# Surrogate-model predictions for possibly hypothetical materials (not first-principles results)

Q: What does ML-DFT-r2SCAN give for LaBeHgPN₄ (space group R3m) (remark: without LO-TO splitting)?
A: The top optical phonon is 1022 cm⁻¹.

Q: What does ML-r2SCAN+U and HSE06 give for RaCaGa2F10 (space group Cm)?
A: The electronic permittivity is 2.19.

Q: What does an ML model of the study of adsorption in HSE06 (starting from r2SCAN's structures) give for a (104)-oriented Mg₆AlSn surface (space group Amm2)?
A: The adsorption energy of H by HSE06 is -0.24 eV.

Task: estimate the ML-r2SCAN+rVV10 result for NaYTe₂ (space group I4₁/amd) (remark: without LO-TO splitting).
Answer: top optical phonon 174 cm⁻¹

Task: estimate the ML-r2SCAN with HSE06 band edges result for the H interstitial (Hᵢ) in ditin(II) oxide sulfate (space group P4̄2₁c) (at the chemical potential limit most favorable to the defect) (remark: further charges may be stable).
Answer: formation energy with Fermi level in mid gap 1.45 eV

Q: What does ML-DFT-r2SCAN give for a (113)-oriented strontium triarsenide surface (space group C2/m) (from the bulk band edges)?
A: The ionization potential is 3.96 eV.

Task: estimate the ML-r2SCAN+rVV10 result for amorphous Al₀.₆₅La₀.₂₈Y₀.₀₇Ox (remark: a learned potential made the glass).
Answer: density 4.38 g/cm³

Q: What does ML-DFT-r2SCAN give for Ni₅Pt₄Au (space group Fm3̄m)?
A: The energy of formation is -0.04 eV per atom.

Q: What does ML-DFT-r2SCAN give for Zr₆CV₂O₁₈ (space group C2)?
A: The bulk modulus is 169 GPa.

Q: What does ML-r2SCAN+rVV10 with HSE06 band edges give for a film of Ga(010) on Ti-terminated CaTiO₃(010) (orthorhombic perovskite type)?
A: The electron barrier is 0.35 eV.

Task: estimate the ML-HSE06+SOC result for In₀.₇₅Ga₀.₂₅As₀.₈₁₂₅Sb₀.₁₈₇₅/GaAs₁₋ₓSbₓ (x = 0.9375), strained to InP (001) (remark: this method failed a lab check).
Answer: hole barrier from the first layer into the second -0.46 eV

Task: estimate the ML-DFT-HSE06 result for substitutional N on the Se site (N_Se) in GeIrSe (space group P2₁) (remark: further charges may be stable).
Answer: transition level above valence band (0/-1) 0.35 eV